Machine-learning estimates, not calculations

{"formula": "HfO2", "sg": "Pca21", "case": "vacancy of Hf next to a vacancy of Hf", "xc": "surrogate HSE06 hybrid DFT", "remark": "shallow levels aren't counted", "(−4/−8) charge transition level below the CBM [eV]": 3.51}